Values estimated by a neural network for possibly hypothetical materials (not first-principles results):

We ran ML-r2SCAN+rVV10 with HSE06 band edges on Pb (001) on top of LaInO$_{3}$ (010) (orthorhombic perovskite structure) and found that its n-type Schottky barrier height is 1.59 eV.
When Ag (111) on top of SrMoO$_{4}$ (001) (scheelite structure) is calculated with ML-r2SCAN+rVV10 with HSE06 band edges, the n-type Schottky barrier height is 0.95 eV.
When Tl(0001) on YF3(001) (β-YF3 structure) is calculated with ML-r2SCAN+rVV10 with HSE06 band edges, the n-type Schottky barrier height is 3.84 eV.
When Mg (0001) on top of AlF$_{3}$ (01$\bar{1}$2) (rhombohedral trifluoride structure) is calculated with ML-r2SCAN+rVV10 with HSE06 band edges, the n-type Schottky barrier height is 1.95 eV.
We ran ML-r2SCAN+rVV10 with HSE06 band edges on Ni (111) on top of CaWO$_{4}$ (001) (scheelite structure) and found that its n-type Schottky barrier height is 1.36 eV.
We ran ML-r2SCAN+rVV10 with HSE06 band edges on Sb (0001) on top of YVO$_{4}$ (110) (zircon structure) and found that its n-type Schottky barrier height is 0.42 eV.
We ran ML-r2SCAN+rVV10 with HSE06 band edges on Na (110) on top of Sc$_{2}$O$_{3}$ (110) (bixbyite structure) and found that its n-type Schottky barrier height is 1.24 eV.
When Ru (0001) on top of Pb-terminated PbTiO$_{3}$ (100) (tetragonal perovskite structure) is calculated with ML-r2SCAN+rVV10 with HSE06 band edges, the n-type Schottky barrier height is 1.05 eV.
When Ga(010) on HfO2(210) (polar orthorhombic hafnia structure) is calculated with ML-r2SCAN+rVV10 with HSE06 band edges, the n-type Schottky barrier height is 2.37 eV.
When Mg (0001) on top of LiCl (001) (rock salt structure) is calculated with ML-r2SCAN+rVV10 with HSE06 band edges, the n-type Schottky barrier height is 3.62 eV.
We ran ML-r2SCAN+rVV10 with HSE06 band edges on Zn (0001) on top of Sr-terminated SrSnO$_{3}$ (010) (orthorhombic perovskite structure) and found that its n-type Schottky barrier height is 0.42 eV.
When Pb (111) on top of Si$_{3}$N$_{4}$ (0001) (β-silicon nitride structure) is calculated with ML-r2SCAN+rVV10 with HSE06 band edges, the n-type Schottky barrier height is 3.72 eV.